Within ML-r²SCAN+rVV10, IPoSc (P21/c) is found to have a bulk elastic modulus of 23.1 GPa.

Cd2S3Zn (Imm2) was studied in ML-r2SCAN, where its bulk elastic modulus equals 66 GPa.

Within ML-r2SCAN, B2Ta3W4 (Cmmm) is found to have a bulk elastic modulus of 299 GPa.

Mg5Te6 (C2/c) was studied in ML-r2SCAN, where its bulk elastic modulus equals 41.3 GPa.

Ba7BiLa17S34 (Pnma) was studied in ML-r²SCAN+rVV10, where its bulk elastic modulus equals 60 GPa.

Cl2N (Cm) was studied in ML-PBEsol, where its bulk elastic modulus equals 8.0 GPa.

Within ML-r2SCAN, GdRuNi (Imma) is found to have a bulk elastic modulus of 147 GPa.

Within ML-r²SCAN+rVV10, Mg2N (Fd-3m) is found to have a bulk elastic modulus of 81 GPa.